# Surrogate-model predictions (not simulated directly)

Q: What does ML-r2SCAN+rVV10 with HSE06 band edges give for 1L tungsten disulfide contacted by rhodium(110) (remark: this method failed a lab check)?
A: The electron injection barrier is 0.9 eV.

Q: What does ML-r2SCAN+rVV10 with HSE06 band edges give for 1L h-BN contacted by titanium(11-20) (remark: this method failed a lab check)?
A: The electron injection barrier is 1.6 eV.

Q: What does ML-r2SCAN+rVV10 with HSE06 band edges give for 1L zirconium nitride chloride contacted by tantalum disulfide (remark: this method failed a lab check)?
A: The electron injection barrier is 1.5 eV.

Task: estimate the ML-r2SCAN+rVV10 with HSE06 band edges result for monolayer PbI2 on Tl(10-10) (remark: this method failed a lab check).
Answer: electron injection barrier -0.4 eV

Q: What does ML-r2SCAN+rVV10 with HSE06 band edges give for monolayer PtSe2 on HfSiS (remark: this method failed a lab check)?
A: The electron injection barrier is 0.8 eV.

Q: What does ML-r2SCAN+rVV10 with HSE06 band edges give for 1L palladium diselenide contacted by nickel(100) (remark: this method failed a lab check)?
A: The electron injection barrier is 1.0 eV.

Q: What does ML-r2SCAN+rVV10 with HSE06 band edges give for 1L zirconium trisulfide contacted by indium(001) (remark: this method failed a lab check)?
A: The electron injection barrier is 0.1 eV.

Q: What does ML-r2SCAN+rVV10 with HSE06 band edges give for 1L tin monosulfide contacted by iron(100) (remark: this method failed a lab check)?
A: The electron injection barrier is 0.8 eV.

Q: What does ML-r2SCAN+rVV10 with HSE06 band edges give for monolayer TiS3 on Al(110) (remark: this method failed a lab check)?
A: The electron injection barrier is 0.1 eV.

Task: estimate the ML-r2SCAN+rVV10 with HSE06 band edges result for 1L phosphorene contacted by Cu3Au(111) (remark: this method failed a lab check).
Answer: electron injection barrier 0.5 eV

Q: What does ML-r2SCAN+rVV10 with HSE06 band edges give for 1L molybdenum disulfide contacted by hafnium nitride (100) (remark: this method failed a lab check)?
A: The electron injection barrier is 0.3 eV.

Q: What does ML-r2SCAN+rVV10 with HSE06 band edges give for 1L MoSi2N4 contacted by lead(111) (remark: this method failed a lab check)?
A: The electron injection barrier is 0.1 eV.

Q: What does ML-r2SCAN+rVV10 with HSE06 band edges give for 1L bismuth oxyiodide contacted by niobium disulfide (remark: this method failed a lab check)?
A: The electron injection barrier is 1.3 eV.

Task: estimate the ML-r2SCAN+rVV10 with HSE06 band edges result for 1L zirconium trisulfide contacted by platinum(111) (remark: this method failed a lab check).
Answer: electron injection barrier 0.3 eV

Q: What does ML-r2SCAN+rVV10 with HSE06 band edges give for 1L tin selenide contacted by PdBi2 (remark: this method failed a lab check)?
A: The electron injection barrier is 0.6 eV.

Task: estimate the ML-r2SCAN+rVV10 with HSE06 band edges result for monolayer SnSe2 on VN(100) (remark: this method failed a lab check).
Answer: electron injection barrier 0.0 eV

Task: estimate the ML-r2SCAN+rVV10 with HSE06 band edges result for 1L platinum disulfide contacted by magnesium(0001) (remark: this method failed a lab check).
Answer: electron injection barrier 1.2 eV

Task: estimate the ML-r2SCAN+rVV10 with HSE06 band edges result for 1L WSSe (S side down) contacted by HfSiS (remark: this method failed a lab check).
Answer: electron injection barrier 0.8 eV

Q: What does ML-r2SCAN+rVV10 with HSE06 band edges give for 1L zirconium diselenide contacted by tantalum nitride (100) (remark: this method failed a lab check)?
A: The electron injection barrier is 0.2 eV.

Task: estimate the ML-r2SCAN+rVV10 with HSE06 band edges result for 1L palladium disulfide contacted by vanadium diselenide (remark: this method failed a lab check).
Answer: electron injection barrier 1.2 eV

Q: What does ML-r2SCAN+rVV10 with HSE06 band edges give for 1L tin monosulfide contacted by hafnium(0001) (remark: this method failed a lab check)?
A: The electron injection barrier is 1.1 eV.

Task: estimate the ML-r2SCAN+rVV10 with HSE06 band edges result for 1L molybdenum disulfide contacted by palladium(110) (remark: this method failed a lab check).
Answer: electron injection barrier 0.9 eV

Task: estimate the ML-r2SCAN+rVV10 with HSE06 band edges result for 1L h-BN contacted by niobium disulfide (remark: this method failed a lab check).
Answer: electron injection barrier 3.9 eV

Q: What does ML-r2SCAN+rVV10 with HSE06 band edges give for 1L molybdenum ditelluride contacted by gallium(010) (remark: this method failed a lab check)?
A: The electron injection barrier is 0.6 eV.

Q: What does ML-r2SCAN+rVV10 with HSE06 band edges give for 1L MoSi2N4 contacted by vanadium disulfide (remark: this method failed a lab check)?
A: The electron injection barrier is 1.9 eV.

Task: estimate the ML-r2SCAN+rVV10 with HSE06 band edges result for monolayer MoSi2N4 on RuAl(110) (remark: this method failed a lab check).
Answer: electron injection barrier 0.6 eV

Q: What does ML-r2SCAN+rVV10 with HSE06 band edges give for 1L tin disulfide contacted by nickel(100) (remark: this method failed a lab check)?
A: The electron injection barrier is 0.7 eV.

Q: What does ML-r2SCAN+rVV10 with HSE06 band edges give for 1L MoSSe (Se side down) contacted by cadmium(0001) (remark: this method failed a lab check)?
A: The electron injection barrier is 0.5 eV.

Q: What does ML-r2SCAN+rVV10 with HSE06 band edges give for 1L MoSi2N4 contacted by CuZn(110) (remark: this method failed a lab check)?
A: The electron injection barrier is 0.9 eV.

Q: What does ML-r2SCAN+rVV10 with HSE06 band edges give for 1L platinum ditelluride contacted by gold(100) (remark: this method failed a lab check)?
A: The electron injection barrier is 0.8 eV.

Task: estimate the ML-r2SCAN+rVV10 with HSE06 band edges result for 1L gallium selenide contacted by nickel monoaluminide (110) (remark: this method failed a lab check).
Answer: electron injection barrier 1.0 eV